Estimated by a model fitted to DFT

{"formula": "Pm-3n Nb3Ge(100)/Pm-3m TbZn(110) interface", "xc": "ML-predicted r2SCAN+rVV10", "work of separation [J/m²]": 3.12}
{"formula": "P63/mmc ScTe(10-10)/Pnma SrY2O4(100) interface", "xc": "ML-predicted r2SCAN+rVV10", "remark": "this method failed a lab check: work of separation", "work of separation [J/m²]": 0.47}